Surrogate-model predictions

P42/mnm CrO2(110) on Pnma TiB(001) by surrogate r2SCAN+rVV10 -> ideal work of separation 5.4 J m⁻²
Au(111) with a hexagonal YSi2(10-10) overlayer by surrogate r2SCAN+rVV10 -> ideal work of separation 2.2 J m⁻²
Pm-3m AuZn(111) on R-3c Ni3C(01-12) by surrogate r2SCAN+rVV10 -> ideal work of separation 3.5 J m⁻²
Ba2ZnSb2(011) with a Sn(101) overlayer by surrogate r2SCAN+rVV10 (remark: this method failed a lab check: work of separation) -> ideal work of separation 0.9 J m⁻²
Ta3B2(111) with a NbSe2(0001) overlayer by surrogate r2SCAN+rVV10 -> ideal work of separation 2.2 J m⁻²
Pna21 BiInO3(100) on R3m BaTiO3(11-20) by surrogate r2SCAN+rVV10 -> ideal work of separation 2.3 J m⁻²
ZnSiN2(010) with a KF(100) overlayer by surrogate r2SCAN+rVV10 -> ideal work of separation 0.8 J m⁻²
Fm-3m Ag(111) on Pm-3m PdCu3(100) by surrogate r2SCAN+rVV10 -> ideal work of separation 2.9 J m⁻²
Fm-3m Co2MnGe(110) on C2/m TiO(201) by surrogate r2SCAN+rVV10 -> ideal work of separation 2.9 J m⁻²
LiYF4(112) (scheelite structure) covered by CuAu(101) by surrogate r2SCAN+rVV10 (remark: this method failed a lab check: a work of adhesion's change between two substrates) -> ideal work of separation 0.4 J m⁻²
HfTe2(0001) with an YSi(111) overlayer by surrogate r2SCAN+rVV10 -> ideal work of separation 0.8 J m⁻²
VN(110) (rock salt structure) covered by Al(111) by surrogate r2SCAN+rVV10 (remark: this method has passed no lab check, and failed one on pairs that react) -> ideal work of separation 2.7 J m⁻²
AlP(110) with a CoGe2(201) overlayer by surrogate r2SCAN+rVV10 (remark: this method failed a lab check: work of separation) -> ideal work of separation 1.3 J m⁻²
A15 W(111) with an YGe3(001) overlayer by surrogate r2SCAN+rVV10 -> ideal work of separation 4.1 J m⁻²
Fd-3m LiGa(100) on I-43d Cu15Si4(100) by surrogate r2SCAN+rVV10 -> ideal work of separation 2.3 J m⁻²
I41/amd YSi2(101) on Pmmn Ag3Sn(021) by surrogate r2SCAN+rVV10 -> ideal work of separation 1.7 J m⁻²
Cs2TeBr6(100) with a SrTiO3(100) overlayer by surrogate r2SCAN+rVV10 -> ideal work of separation 0.2 J m⁻²
YCu5(11-21) with a TaSi2(0001) overlayer by surrogate r2SCAN+rVV10 -> ideal work of separation 3.6 J m⁻²
SrHfO3(001) with an YZn(110) overlayer by surrogate r2SCAN+rVV10 (remark: this method failed a lab check: work of separation) -> ideal work of separation 1.6 J m⁻²
Im-3m Ta(110) on Fd-3m LaPt2(111) by surrogate r2SCAN+rVV10 -> ideal work of separation 3.4 J m⁻²
SmSF(001) with a hexagonal Co(10-10) overlayer by surrogate r2SCAN+rVV10 (remark: this method failed a lab check: work of separation) -> ideal work of separation 1.8 J m⁻²
ScAlN2(100) [wurtzite (11-20)] with a 4H SiC(10-10) overlayer by surrogate r2SCAN+rVV10 -> ideal work of separation 2.8 J m⁻²
SrHBr(001) with a VB2(10-12) overlayer by surrogate r2SCAN+rVV10 (remark: this method failed a lab check: work of separation) -> ideal work of separation 0.6 J m⁻²
Li2Te(110) with a MgF2(110) overlayer by surrogate r2SCAN+rVV10 -> ideal work of separation 0.8 J m⁻²